{"formula": "Si3As2", "sg": "P63/mmc", "xc": "ML-r2SCAN", "largest phonon DOS gap [cm⁻¹]": 45}